Machine-learning estimates, not calculations

compound, theory, remark, work of separation [J m-2]
Pm-3m ScAl3(111) on Cmcm Zr3AlN(001), surrogate r2SCAN+rVV10, -, 2.54
P4/nmm AcOCl(001) on Pnma SrZrO3(010), surrogate r2SCAN+rVV10, -, 0.67
titanium disilicide (001) (Cmcm) covered by silver(100), surrogate r2SCAN+rVV10, -, 2.06
gold(001) in contact with wurtzite-type zinc oxide (101̄0), surrogate r2SCAN+rVV10, this method failed a lab check: a work of adhesion's change between two substrates, 1.28
lanthanum copper oxyselenide (100) covered by BaNb₄O₆(001), surrogate r2SCAN+rVV10, this method failed a lab check: work of separation, 1.47
Nb₃Au(100) covered by LaNi₂(100), surrogate r2SCAN+rVV10, -, 3.89
6H silicon carbide (0001)B covered by Ti₃AlC(111), surrogate r2SCAN+rVV10, this method failed a lab check: work of separation, 5.8
chrome carbide (001) covered by Pt₃Si(110), surrogate r2SCAN+rVV10, -, 4.24
NbAu₂(101̄0) covered by tungsten carbide (112̄0), surrogate r2SCAN+rVV10, -, 4.94
Pm-3m ScRh3(111) on P4/mmm TaRu(110), surrogate r2SCAN+rVV10, -, 5.05
zinc metagermanate (0001) covered by tantalum nitride (101̄0) (P6̄2m), surrogate r2SCAN+rVV10, this method failed a lab check: work of separation, 2.57
Cmcm HfGe2(010) on P63/mmc Pt2Si3(10-10), surrogate r2SCAN+rVV10, -, 2.39
PtTe(0001) covered by Zr₅Si₃(0001), surrogate r2SCAN+rVV10, -, 2.08
Sr₃GaN₃(0001) covered by Ti₄O₅(101), surrogate r2SCAN+rVV10, this method failed a lab check: work of separation, 2.66
Fm-3m LaMg3(111) on Fm-3m Ag(111), surrogate r2SCAN+rVV10, -, 1.87
Fd-3m ScNi2(100) on R-3m NaYS2(0001), surrogate r2SCAN+rVV10, this method failed a lab check: work of separation, 1.19
SmRh(111) covered by V₆Si₅(110), surrogate r2SCAN+rVV10, -, 3.69
NiAl(110) on KCl(001) (rock salt structure), surrogate r2SCAN+rVV10, this method failed a lab check: a work of adhesion's change between two substrates, 0.34
P63/mmc Cd(0001) on P63/mmc Hf(10-11), surrogate r2SCAN+rVV10, -, 2.5
R-3m Ti5Al2C3(0001) on Fd-3m YRh2(110), surrogate r2SCAN+rVV10, -, 4.39
SrAs(101̄0) covered by zinc cyanamide (110), surrogate r2SCAN+rVV10, -, 0.93
RbDyS₂(101̄1) covered by CuAu(001), surrogate r2SCAN+rVV10, this method failed a lab check: work of separation, 1.17
zirconium(101̄0) covered by niobium-tin(100), surrogate r2SCAN+rVV10, -, 4.09
potassium bromide (100) covered by zinc diphosphide (001), surrogate r2SCAN+rVV10, -, 0.24
cesium sulfide (100) covered by vanadium aluminum carbide (0001), surrogate r2SCAN+rVV10, this method failed a lab check: work of separation, 0.57
InGaO₃(0001) covered by magnesium orthogermanate (111), surrogate r2SCAN+rVV10, -, 2.71
erbium(0001) covered by ScNi₂(110), surrogate r2SCAN+rVV10, -, 3.55
gallium arsenide (100) covered by Ga₂AsP(001) [zincblende (100)], surrogate r2SCAN+rVV10, -, 2.77
ZnPtF₆(011̄2) covered by monoclinic molybdenum dioxide (010), surrogate r2SCAN+rVV10, this method failed a lab check: work of separation, 1.21
CaMg₂Sb₂(0001) covered by tin disulfide (0001), surrogate r2SCAN+rVV10, -, 0.45
Fm-3m ScSe(100) on P63/mmc NiAs(10-10), surrogate r2SCAN+rVV10, -, 1.58
Ni₂In₃(011̄1) covered by titanium disilicide (001) (Fddd), surrogate r2SCAN+rVV10, -, 2.26